Estimates for ideal, clean interfaces

Within ML-r2SCAN+rVV10, Pa-3 CuS2(110) on Pbam Ca2SnO4(010) (remark: this method failed a lab check: work of separation) is found to have an ideal work of separation of 1.1 J/m².
Within ML-r2SCAN+rVV10, a film of Ti8C5(01-12) (R-3m) on MoP2(010) (Cmc21) is found to have an ideal work of separation of 2.4 J/m².
CuAu(101)/Mo2N(101) was studied in ML-r2SCAN+rVV10 (remark: this method has passed no lab check, and failed one on pairs that react), where its ideal work of separation equals 2.7 J/m².
a film of TiAl(101) (P4/mmm) on TaO2(101) (P42/mnm) was studied in ML-r2SCAN+rVV10, where its ideal work of separation equals 3.3 J/m².
a film of Ba3GeO(010) (Pnma) on Cs2S(100) (Pnma) was studied in ML-r2SCAN+rVV10, where its ideal work of separation equals 0.6 J/m².
Within ML-r2SCAN+rVV10, a film of TiRu(110) (Pm-3m) on Ti3InN(100) (Pm-3m) is found to have an ideal work of separation of 4 J/m².
Within ML-r2SCAN+rVV10, R-3m Ba2NF(0001) on Immm Sr2PdO3(001) is found to have an ideal work of separation of 0.6 J/m².
Within ML-r2SCAN+rVV10, a film of PdCoO2(01-12) (R-3m) on BP(111)B (F-43m) (remark: this method failed a lab check: work of separation) is found to have an ideal work of separation of 1.6 J/m².
Within ML-r2SCAN+rVV10, a film of YCu5(10-10) (P6/mmm) on MgV2O6(001) (C2/m) (remark: this method failed a lab check: work of separation) is found to have an ideal work of separation of 2.1 J/m².
Within ML-r2SCAN+rVV10, a film of PdCu3(100) (Pm-3m) on VH2(111) (Fm-3m) is found to have an ideal work of separation of 2.7 J/m².
Within ML-r2SCAN+rVV10, a film of Pt2B(0001) (P63/mmc) on Bi2Ir2O7(100) (Fd-3m) is found to have an ideal work of separation of 1.5 J/m².
Within ML-r2SCAN+rVV10, Rh(001)/Sr2TiO4(001) (remark: this method failed a lab check: a work of adhesion's change between two substrates) is found to have an ideal work of separation of 1.3 J/m².
Within ML-r2SCAN+rVV10, a film of Hf3AlN(001) (Cmcm) on Cr3Si(110) (Pm-3n) is found to have an ideal work of separation of 4.5 J/m².
a film of Hf3AlN(010) (Cmcm) on NbRu(101) (P4/mmm) was studied in ML-r2SCAN+rVV10, where its ideal work of separation equals 4.6 J/m².
Within ML-r2SCAN+rVV10, a film of PdCu3(100) (Pm-3m) on LuIr2(100) (Fd-3m) is found to have an ideal work of separation of 4 J/m².
Within ML-r2SCAN+rVV10, a film of W2C(101) (Pbcn) on ScAl3(110) (Pm-3m) is found to have an ideal work of separation of 4.1 J/m².
Within ML-r2SCAN+rVV10, a film of ZrC(100) (Fm-3m) on MoO2(001) (P42/mnm) is found to have an ideal work of separation of 2.7 J/m².
a film of SrCaSi(100) (Pnma) on Ba5Ta4O15(0001) (P-3m1) was studied in ML-r2SCAN+rVV10, where its ideal work of separation equals 1.1 J/m².
Within ML-r2SCAN+rVV10, a film of CuI(111)B (F-43m) on SrCl2(111) (Fm-3m) is found to have an ideal work of separation of 0.2 J/m².
I4/mcm TiSb2(110) on Fm-3m Cu(100) was studied in ML-r2SCAN+rVV10, where its ideal work of separation equals 2.2 J/m².
a film of Dy(0001) (P63/mmc) on HfMo2(110) (Fd-3m) was studied in ML-r2SCAN+rVV10, where its ideal work of separation equals 3.6 J/m².
a film of YCu5(0001) (P6/mmm) on TiAl(101) (P4/mmm) was studied in ML-r2SCAN+rVV10, where its ideal work of separation equals 3.8 J/m².
Within ML-r2SCAN+rVV10, a film of ThIr5(0001) (P6/mmm) on Ta2C(0001) (P-3m1) is found to have an ideal work of separation of 6.7 J/m².
Within ML-r2SCAN+rVV10, a film of V3Sb(110) (Pm-3n) on BaCl2(100) (Pnma) (remark: this method failed a lab check: work of separation) is found to have an ideal work of separation of 0.9 J/m².